Estimates for ideal, clean interfaces

P6222 NbGe2(10-10) on Pnna BiTaO4(110) by estimated r²SCAN+rVV10 (remark: this method failed a lab check: work of separation) => W_sep 1.85 J/m^2